A fitted model's guesses for materials that may not exist (not simulated directly):

We ran ML-r²SCAN on LiYAl2O8 [P-1] and found that its birefringence is 0.127.
When La24Gd7MgO44 [P-1] is calculated with ML-HSE06, the birefringence is 0.089.
When AgV3O8 [C2/m] is calculated with ML-r²SCAN, the birefringence is 0.426.
When NaSbF6 [R-3] is calculated with ML-HSE06, the birefringence is 0.003.
We ran ML-HSE06, of the electrons alone, at long wavelengths on Tm7ScW12O48 [R3] and found that its birefringence is 0.010.
We ran ML-r2SCANh, of the electrons alone, at long wavelengths on MgYAl3SiO3N4 [P63mc] and found that its birefringence is 0.065.
When SOF2 [P21] is calculated with ML-HSE06, the birefringence is 0.077.
We ran ML-r2SCAN+U and HSE06 on Sc2TiO5 [Cmcm] and found that its birefringence is 0.063.
When CaSr3Mn4O12 [P-6m2] is calculated with ML-HSE06, on the structure from r2SCAN+U, of the electrons alone, at long wavelengths, the birefringence is 0.270.
We ran ML-r2SCANh, of the electrons alone, at long wavelengths on MgCd2Hg2S5 [C2/c] and found that its birefringence is 0.049.
When zinc blende YN is calculated with ML-PBEsol+U, the birefringence is 0.000.
When CaNi3(CO3)4 [R32] is calculated with ML-r2SCAN, of the electrons alone, at long wavelengths, the birefringence is 0.227.
We ran ML-HSE06, on the structure from r2SCAN+U, of the electrons alone, at long wavelengths on K2Ti3O7 [P21/m] and found that its birefringence is 0.217.
When LuN [P63mc] is calculated with ML-HSE06, the birefringence is 0.032.
When RbAt [Fm-3m] is calculated with ML-HSE06, the birefringence is 0.000.
When Mg4SiSnS8 [Pm] is calculated with ML-r2SCAN, of the electrons alone, at long wavelengths, the birefringence is 0.074.
We ran ML-r²SCAN on AlB5O9 [P42/nmc] and found that its birefringence is 0.026.
We ran ML-HSE06 on AgInGa4Te8 [C2] and found that its birefringence is 0.034.
When K3Ba2Cd12P29 [Pnma] is calculated with ML-HSE06, the birefringence is 0.094.
We ran ML-r2SCANh, of the electrons alone, at long wavelengths on Li2CaZnGeTe4 [Cm] and found that its birefringence is 0.379.
When Ba4La9CeGa3S24 [C2/c] is calculated with ML-r2SCAN, of the electrons alone, at long wavelengths, the birefringence is 0.052.
When CaCuP2O7 [P-1] is calculated with ML-r²SCAN, the birefringence is 0.102.
When Rb3NbSe4 [I-43m] is calculated with ML-HSE06, the birefringence is 0.002.
We ran ML-HSE06 on ordered Cd0.2Zn0.8S [P3m1] and found that its birefringence is 0.026.
When tetragonal KBH4 is calculated with ML-HSE06, the birefringence is 0.003.
We ran ML-HSE06 on Cs2MnF4 [I4/mmm] and found that its birefringence is 0.009.
When Cd4V6O12S [P-3m1] is calculated with ML-HSE06, the birefringence is 0.088.
We ran ML-HSE06 on CoTi4O8 [P-1] and found that its birefringence is 0.352.
We ran ML-r2SCAN, of the electrons alone, at long wavelengths on NaCaP [P-62m] and found that its birefringence is 0.024.
We ran ML-HSE06 on CoZr2O5 [Cmcm] and found that its birefringence is 0.056.
We ran ML-HSE06 on Sr3GeF8 [Cm] and found that its birefringence is 0.026.
We ran ML-r²SCAN on Ni3Lu4O9 [R3] and found that its birefringence is 0.034.